compound, symmetry, functional, vacuum work function [eV]
Ru₂GeTe(010) surface, No. 26, ML-r²SCAN, 4.55